Surrogate-model predictions for materials that may not exist (not first-principles results)

| Crystal | Space group | Functional | Predicted band-gap energy [eV] |
|---|---|---|---|
| Rh2S5Zr | No. 12 | ML-GW (G0W0@r2SCAN) | 1.02 |
| Mo11RuSi24 | No. 1 | ML-hybrid DFT (HSE06) | 0.13 |
| LiHf4V2Te7 | R32 | ML-hybrid DFT (HSE06) | 0.00 |
| CaGe2O11Sn2W | No. 15 | ML-hybrid DFT (HSE06) | 1.41 |
| C29H32N4O4 | No. 82 | ML-hybrid DFT (HSE06) | 4.24 |
| Ga2SSe2 | I41md | ML-G0W0 with spin-orbit coupling | 3.50 |
| Ag2GeS2Se2Zn | No. 7 | ML-hybrid DFT (HSE06) | 1.77 |
| H24N6NiO4S4Sn28 | No. 2 | ML-hybrid DFT (HSE06) | 1.16 |
| Cs2F12GaMg3Na | No. 2 | ML-hybrid DFT (HSE06) | 8.54 |
| Sr2U2Be2MoSe8 | P-1 | ML-hybrid DFT (HSE06) | 1.09 |
| Cd2Fr3KSn2 | No. 6 | ML-hybrid DFT (HSE06) | 0.43 |
| K2AgAuH6 | I4/mmm | ML-hybrid DFT (HSE06) | 2.08 |
| Li2Nb3O3 | No. 166 | ML-hybrid DFT (HSE06) | 0.00 |
| Mg18GeTe6S13 | R-3 | ML-DD-RSH-CAM with spin-orbit coupling | 2.44 |
| pyrostilpnite (silver thioantimonite) | - | ML-hybrid DFT (HSE06) | 2.20 |
| AlC2NNb4 | No. 186 | ML-hybrid DFT (HSE06) | 0.00 |
| Ba2GeS4 | No. 70 | ML-hybrid DFT (HSE06) | 3.46 |
| Cs2KRbRe2H18 | P-4m2 | ML-hybrid DFT (HSE06) | 5.77 |
| Na5O5P | No. 12 | ML-DD-r2SCANH with spin-orbit coupling | 6.43 |
| FSb2Se4Tl | No. 166 | ML-hybrid DFT (HSE06) | 0.57 |
| ClSeY | No. 14 | ML-hybrid DFT (HSE06) | 3.43 |
| BeSe2Zn | No. 92 | ML-hybrid DFT (HSE06) | 3.60 |
| NaC7Bi3 | P6/m | ML-hybrid DFT (HSE06) | 0.00 |
| BeO9Si4 | No. 77 | ML-hybrid DFT (HSE06) | 7.37 |
| Ga7Te10 | C2 | ML-hybrid DFT (HSE06) | 1.35 |
| Ba5Ga4O18S2Se | No. 7 | ML-hybrid DFT (HSE06) | 4.73 |
| AlCoTa | No. 166 | ML-hybrid DFT (HSE06) | 0.00 |
| HfK2O8P2 | No. 147 | ML-hybrid DFT (HSE06) | 6.96 |
| C19H18FNO | No. 2 | ML-hybrid DFT (HSE06) | 3.90 |
| PdPt3Se8 | No. 166 | ML-hybrid DFT (HSE06) | 0.07 |
| SeTeZn | No. 10 | ML-hybrid DFT (HSE06) | 0.05 |
| Mo4N5Y | No. 13 | ML-hybrid DFT (HSE06) | 0.00 |